This document contains no calculations or measurements, only machine-learned estimates of what each named method would give. Some random noise has been added.

For interstitial O at the junction of Sn and SiGe(001) (remark: an idealized interface), ML-estimated r2SCAN meta-GGA gives the interface segregation energy as about -0.7 eV.
Going by ML-estimated r2SCAN meta-GGA, the interfacial dopant segregation energy for one Ag atom in an interstitial position sitting between the ScSi film and the SiGe(110) surface (remark: an idealized interface) should be about -2.5 eV.
Modelling a layer of CoAl(110) on a substrate of V-ended VB<sub>2</sub>(0001) with C at a coverage of 0.12 ML sandwiched between them (remark: not checked against measurements) with ML-estimated r2SCAN meta-GGA, one finds that the relaxed work of separation (cost per unit area of detaching the film, with the impurity on the more favourable face) is 4.5 J m-2.
Method: ML-estimated r2SCAN meta-GGA; property: best-site segregation energy (interface minus semiconductor interior); structure: an interstitial Fe atom sitting between the VRh film and the Si(001) surface (remark: an idealized interface); value: -2.6 eV.
Evaluating the relaxed separation work for a film of Rh(111) on IrO<sub>2</sub>(101) with 11.2 atoms of C per square nanometre at the interface (remark: this method has passed no lab check, and failed one on pairs that react) with ML-estimated r2SCAN+rVV10 gives 2.8 J m-2.
For the trapping energy (energy released when the neutral cluster binds one more neutral interstitial) of a cluster of one Be substituted next to a vacancy in α-germanium with one B atom in an interstitial position attached, ML-estimated HSE06 hybrid DFT yields 4.61 eV.
If ML-estimated r2SCAN meta-GGA is used for Zn occupying one Si site at the junction of CuTe and Si(110) (remark: an idealized interface), the resulting segregation energy (dopant energy at the best interface site minus that inside the semiconductor) is -1.98 eV.
Our ML-estimated HSE06 hybrid DFT estimate of the binding energy (separated minus paired, all defects neutral) for the Se monovacancy next to one W atom adsorbed on the sheet in 1L-MoSe<sub>2</sub> is 2.06 eV.
[ML-estimated r2SCAN meta-GGA] The interface segregation energy (lowest-energy interface site minus semiconductor bulk site) for the Au_i defect at the interface of Si(001) with an overlayer of PtGe (remark: an idealized interface) is about -2.20 eV.
Our ML-estimated r2SCAN meta-GGA estimate of the bulk-to-interface transfer energy (dopant energy at the best interface site minus that in the semiconductor) for one Te atom in place of a host Si atom at the interface of Si(110) with an overlayer of NbGe<sub>2</sub> (remark: an idealized interface) is -2.25 eV.
For an interface between Os and Si(110) containing interstitial Sc (remark: an idealized interface), the segregation energy (dopant energy at the best interface site minus that inside the semiconductor) at the ML-estimated r2SCAN meta-GGA level of theory is about -2.98 eV.
Checked the ML-estimated HSE06 hybrid DFT stepwise interstitial binding energy for Co at an interstitial site added to the vacancy-dopant cluster AsV in diamond cubic Si (Fd-3m) (remark: all defects neutral) and got 3.8 eV.
Within the ML-estimated r2SCAN+rVV10 approximation, the relaxed separation work (lower of the values for leaving the impurity on the film or on the substrate) for the Ni(001)/rock salt-type TaN(001) interface with F impurities at 1.0e15 cm⁻² (remark: this method has passed no lab check, and failed one on pairs that react) takes the value about 0.6 J m-2.
The predicted binding energy of the complex (isolated defects minus complex) for neutral pair from neutral constituents for Fe_{i}–Bi_{Ge} in zinc-blende Si0.5Ge0.5 (F-43m, no. 216, alloy in an ordered configuration), using ML-estimated HSE06 hybrid DFT, is about 0.2 eV.
With exchange and correlation described by ML-estimated r2SCAN meta-GGA, the relaxed interfacial work of separation for Co(0001) on Mo<sub>2</sub>C(101) with S at an areal density of 4.7 nm^-2 between them (remark: not checked against measurements) is 2.89 J m-2.
